| crystal | symmetry | case | theory | remark | result |
|---|---|---|---|---|---|
| Cu₄Na₂S₃ | C2/m | O_S, growth conditions most conducive to defect formation | ML-r²SCAN with HSE06 band edges | further charges may be stable | E_form (EF at midgap) 1.36 eV |
| TaB₂ (101̄2)/tetragonal GeO₂ (110) stack, coincidence cell 2 | - | - | ML-r²SCAN+rVV10 | this method failed a lab check | work of separation 2.21 J/m² |
| Th₂SiH₂S | P3̄m1 | - | ML-r²SCAN | - | static dielectric constant 25.6 |
| Al₂Ba₃Sb₂ | Immm | - | ML-r²SCAN | - | ρ(300 K) 106 μΩ cm |
| (101̄2) VZrB₄ surface | P6/mmm | - | ML-r²SCAN | - | ΔE_COOH* (r2SCAN) -1.95 eV |
| a-Li₁₇.₃Ca₁₃.₇Ta₁₃.₃O₅₅.₇ | - | - | ML-r²SCAN with HSE06's shift | a learned potential made the glass; this method failed a lab check | estimated optical band gap (Tauc) 5.16 eV |
| a-GeTeSe (atomic ratio Ge:Te:Se = 35:24:41) | - | - | ML-r²SCAN | a learned potential made the glass | static dielectric constant ε0 14.1 |
| a-Si–Mg–Ti–O–N (31.6 at.% Si, 4.1 at.% Mg, 1.9 at.% Ti, 44.9 at.% O and 17.5 at.% N) | - | - | ML-r²SCAN | a learned potential made the glass | formation energy -2.32 eV per atom |